a-Ta-In-O (cation ratio Ta:In = 52:48) | ML-r²SCAN+rVV10 (remark: a learned potential made the glass) | density 7.57 g/cm³
As19Ge34S27Se20 glass | ML-r²SCAN+rVV10 (remark: a learned potential made the glass) | density 4.02 g/cm³
amorphous Ge56Ta39Al5 oxide | ML-r²SCAN+rVV10 (remark: a learned potential made the glass) | density 5.34 g/cm³
amorphous Nb75Co15Hf10 | ML-DFT-r2SCAN (remark: a learned potential made the glass) | density 9.08 g/cm³
non-crystalline B17Co56Fe18W9 | ML-DFT-r2SCAN (remark: a learned potential made the glass) | density 9.66 g/cm³
amorphous Si55Y27Hf18 oxynitride with 15% N | ML-r²SCAN+rVV10 (remark: a learned potential made the glass) | density 4.59 g/cm³
Ge24Se43Te33 glass | ML-r²SCAN+rVV10 (remark: a learned potential made the glass) | density 4.72 g/cm³
W0.34Zn0.32In0.24Al0.1O1.85 glass | ML-r²SCAN+rVV10 (remark: a learned potential made the glass) | density 6.15 g/cm³
S40Ta24W14Zr22 glass | ML-r²SCAN+rVV10 (remark: a learned potential made the glass) | density 9.54 g/cm³
Si0.68Zr0.19Ga0.13O1.935 glass | ML-r²SCAN+rVV10 (remark: a learned potential made the glass) | density 2.98 g/cm³
amorphous Sn84Zn16 oxide | ML-r²SCAN+rVV10 (remark: a learned potential made the glass) | density 6.48 g/cm³
Ta0.46Sc0.37Hf0.1Si0.07O2.045 glass | ML-r²SCAN+rVV10 (remark: a learned potential made the glass) | density 6.50 g/cm³
Si0.42Ca0.22B0.2Al0.16O1.6 glass | ML-r²SCAN+rVV10 (remark: a learned potential made the glass) | density 2.51 g/cm³
non-crystalline Ca83Hf10Ta7 | ML-DFT-r2SCAN (remark: a learned potential made the glass) | density 2.46 g/cm³
amorphous Al42La40Ti18 oxide | ML-r²SCAN+rVV10 (remark: a learned potential made the glass) | density 4.77 g/cm³
amorphous Sb35Ge16Te49 | ML-r²SCAN+rVV10 (remark: a learned potential made the glass) | density 5.80 g/cm³
Ga0.6Zn0.26Sn0.14O1.44 glass | ML-r²SCAN+rVV10 (remark: a learned potential made the glass) | density 5.57 g/cm³
amorphous Sb17Zr39W35Se9 | ML-r²SCAN+rVV10 (remark: a learned potential made the glass) | density 10.13 g/cm³
Zn0.75Ga0.1In0.09Sn0.06O1.155 glass | ML-r²SCAN+rVV10 (remark: a learned potential made the glass) | density 5.78 g/cm³
Si0.88Mg0.12OxNy glass (N/(N+O) = 0.2) | ML-r²SCAN+rVV10 (remark: a learned potential made the glass) | density 2.52 g/cm³
amorphous As25Se67S8 | ML-r²SCAN+rVV10 (remark: a learned potential made the glass) | density 4.17 g/cm³
amorphous Ge72Ba28 oxide | ML-r²SCAN+rVV10 (remark: a learned potential made the glass) | density 4.61 g/cm³
N28Nb10Te62 glass | ML-r²SCAN+rVV10 (remark: a learned potential made the glass) | density 5.27 g/cm³
Al0.34Nb0.34Ta0.32O2.16 glass | ML-r²SCAN+rVV10 (remark: a learned potential made the glass) | density 5.19 g/cm³